Predictions of a model fitted to DFT for possibly hypothetical materials (not first-principles results).

Compound, Symmetry, System, Method, Remark, Result
BeSiAsP, "Cc, #9", -, ML-r2SCAN, -, E_ZPE 63.9 meV atom⁻¹
Sn4Zn2NiSr2, "I4/mmm, #139", -, ML-r2SCAN, -, C_abs/V of a small sphere in water (700–1350 nm) 5.25 μm²/μm³
Bi2LaLi2Rb, "P-3m1, #164", -, ML-r2SCAN+rVV10, -, DOS effective mass m*_DOS (holes) 0.82 m_e
Bi2CdV2Mg6O15, "P-1, #2", -, ML-r2SCAN+U, -, maximum on-site magnetic moment 0.82 μ_B
zirconium tungstate (ZrW2O8), "C2/c, #15", -, ML-vdW-DF3-opt2, -, total magnetic moment per atom 0.000 μ_B/atom
As2SO6, P21212, -, ML-r2SCAN+rVV10 and r2SCAN, -, effective d33 along the optimum direction 3.7 pC/N
Sc3Co, "Pnma, #62", -, ML-r2SCAN, -, TD derived from the average phonon frequency 327 K
ordered Hg0.5Mg0.5S, "Pmc21, #26", "(100)-oriented surface, from the bulk band edges", ML-HSE06, -, electron affinity 4.50 eV
Pd5Au4, "I4/mmm, #139", -, ML-r2SCAN, -, root-mean-square Fermi velocity 5.56 ×10⁵ m/s
C11H9F2N3O2, P21, -, ML-r2SCAN+rVV10, -, E_coh 5.03 eV per atom
MgIn10Se10S6, Pnnm, -, ML-r2SCAN, -, predicted direct gap Eg^dir 0.96 eV
NiSiLa2O6, "R-3, #148", "O interstitial, under the most favorable growth conditions for the defect", ML-r2SCAN with HSE06 band edges, further charges may be stable, "formation energy (charge 0, Fermi level at VBM) 3.07 eV"
ZrY2CaO6, "R3, #146", antisite Y on the Ca sublattice, ML-DD-RSH-CAM, further charges may be stable, (+/0) level's depth below the conduction band minimum 1.04 eV
AlCu6Pd2, "C2/m, #12", -, ML-r2SCAN, -, root-mean-square Fermi velocity 8.4 ×10⁵ m/s
Pt2FeSc2, "R3m, #160", -, ML-r2SCAN, -, vibrational Helmholtz free energy at 50 K 27.2 meV atom⁻¹
C14H19O3, "P21, #4", -, ML-r2SCAN+rVV10, -, density of states effective mass for electrons 9.5 m_e